Machine-learning estimates (not first-principles results).

NbGe<sub>2</sub>/CdS (000-1) interface | ML-r2SCAN | interfacial energy σ: 0.99 J/m2
HfGa<sub>3</sub>/GaAs (001) interface | ML-r2SCAN | interfacial energy σ: 0.86 J/m2
Ti<sub>2</sub>Cu<sub>3</sub>/4H-SiC (000-1) interface | ML-r2SCAN | interfacial energy σ: 1.15 J/m2
W<sub>2</sub>B/BAs (110) interface | ML-r2SCAN | interfacial energy σ: 2.26 J/m2